Estimates, from a fitted model

compound | ML-estimated energy of formation [eV/atom]
Ba3SnF4Cl4 is -3.2
Fe2W0.3Mo2.7O19.75H15.5 is -1.4
GaSeI7 is -0.26
NiBe13 is -0.10
GeNI (space group R3m) is -0.09
Cs8SiTe6 is -1.1
ScSn is -0.75
Na2Sn3O7 is -2.0
Sn0.84Al0.16O2 is -2.1
BrBe2 is -0.57
In5Co2 is -0.07
CaAlGeO4F is -3.1
Fe3Te4 is -0.16
Rb2SeBr6 is -1.0
Zr3Te6WS3 is -0.9
Cs3BiO3 is -1.5
CrH3 is 0.09
Li2H2WO5 is -1.9
MgF6BO7 (space group Pbca) is -1.5
Ca0.77Fe0.23O is -2.9
WC2 is -0.09
Rh3Tl2Te2 (space group R-3m) is -0.28
Zn17Ni2 is -0.15
Cr3O8 (space group Amm2) is -1.6
In0.47Pd1.53 is -0.48
Cu2O3 is -0.48
F3P is -2.4
Sc11Si8 is -0.9
Na7SbTe6 is -0.8
InHS is -0.29
Cs2Hf3O10 is -2.7
LuGe3C is -0.25